# Predictions of a model fitted to DFT for possibly hypothetical materials (not calculations)

When S in Cu at 750 K is calculated with ML-r²SCAN, the GB segregation free energy is -0.95 eV.
When Al in Rh at 850 K is calculated with ML-r²SCAN, the GB segregation free energy is -0.17 eV.
When Li dissolved in Pd at 750 K is calculated with ML-r²SCAN, the GB segregation free energy is -0.01 eV.
We ran ML-r²SCAN on Rh dissolved in Ru at 500 K and found that its GB segregation free energy is -0.19 eV.